{"formula": "N10H24Br2GeP2", "sg": "C2/c", "xc": "ML-HSE", "predicted smallest direct gap [eV]": 4.85}